Surrogate-model predictions for possibly hypothetical materials (not calculations).

We ran ML-HSE06 + SOC on In0.125Ga0.875As/InP0.875Sb0.125 on GaSb(110) (remark: this method failed a lab check) and found that its conduction-band offset (InP0.875Sb0.125 minus In0.125Ga0.875As) is 0.38 eV.
When the Si1−xGex (x = 0.96875)/Si1−xGex (x = 0.75) heterojunction on Si0.875Ge0.125(001) is calculated with ML-HSE06 + SOC (remark: this method failed a lab check), the conduction-band offset (Si0.25Ge0.75 minus Si0.03125Ge0.96875) is -0.10 eV.